# ML estimates for possibly hypothetical materials (not first-principles results)

Calculations on orthorhombic LuPd$_{2}$Sb (Pnma) with ML-r2SCAN yield an energy of the lowest-lying plasmon of 13.9 eV.
Calculations on a film of CaTiO$_{3}$ (100) on InSb (110) with ML-r²SCAN+rVV10 yield an interfacial dipole shift of -0.48 eV.